Rough figures, taken from calculations and perturbed at random

monoclinic HfO2, Al at a site normally held by Hf next to an interstitial Cu atom by approximate HSE06 → transition level above valence band (+3/+2) 0.63 eV
4H-SiC, P_Si substitutional defect directly beside the Ti-on-Si substitution by approximate HSE06 → +1/0 level relative to the VBM 2.48 eV
α-Al2O3, single La atom replacing Al and substitutional Ca on the Al site side by side by approximate HSE06 → transition level above valence band (0/-1) 1.61 eV
HfZrO4 [Pc], La substituting for Zr, an ordered alloy by approximate HSE06 → 0/-1 level, VBM-referenced 0.55 eV
monoclinic ZrO2, complex of Y on the Zr sublattice and substitutional Y on the Zr site at nearest-neighbour separation by approximate HSE06 → E(0/-2) − E_VBM 1.46 eV